These calculated values have been blurred a little, so none is exact.

As for H migration by the interstitial mechanism in InGaAs2 (P-4m2, ordered zinc-blende, charge +1), the upper bound on the migration barrier (within the (0 0 1) plane) with approximate DFT-r2SCAN comes out at about 0.99 eV.
The approximate DFT-r2SCAN prediction for the upper bound on the migration barrier (in all three dimensions) of diffusion of interstitial S in rhombohedral lanthanum aluminate (R-3c, rhombohedral, charge state +2) is about 1.65 eV.
Approximate DFT-r2SCAN | V$_{Ni}$-mediated Ge$_{Ni}$ diffusion in orthorhombic nickel monosilicide (Pnma, orthorhombic) | upper bound on the migration barrier (within the (0 0 1) plane) | 2.93 eV
Approximate DFT-r2SCAN predicts the upper bound on the migration barrier (in all three dimensions) for diffusion of interstitial W in ordered crystalline IGZO (P2/m, monoclinic, charge state +6) (remark: In r2SCAN a form with the displaced host atom further from the guest, or the host further rearranged, lies up to 2.0 eV below the lowest compact form) to be about 2.8 eV.
Based on approximate DFT-r2SCAN, the upper bound on the migration barrier (in all three dimensions) for diffusion of interstitial Cl in monoclinic zirconia (P2$_1$/c, monoclinic, charge state -1) (remark: The r2SCAN search in 240 sites also met a path whose top is at only about 1.1 eV) is estimated at about 3.60 eV.
With exchange and correlation described by approximate DFT-r2SCAN, the upper bound on the migration barrier (in all three dimensions) for Co migration by the interstitial mechanism in LaAlO3 (R-3c, rhombohedral, charge +1) (remark: At the highest saddle the closed shell isn't the lowest electronic state; If the spin changes on the way, to 2 unpaired electrons, the barrier in r2SCAN could be as low as 1.99 eV; If the spin changes on the way, to 2 unpaired electrons, the barrier in HSE06 could be as low as 1.74 eV) is 3.38 eV.
The approximate DFT-r2SCAN value of the upper bound on the migration barrier (in all three dimensions) for diffusion of interstitial B in orthorhombic disilicon dinitride oxide (Cmc2$_1$, orthorhombic, charge state -1) is about 3.3 eV.
For Zr migration by the interstitial mechanism in HfO2 (P21/c, monoclinic, charge +2), the approximate DFT-r2SCAN upper bound on the migration barrier (within the (0 1 0) plane) is 2.12 eV.
According to approximate DFT-r2SCAN, the upper bound on the migration barrier (in all three dimensions) for diffusion of interstitial He in wurtzite beryllium oxide (P6$_3$mc, hexagonal, charge state 0) equals about 2.38 eV.
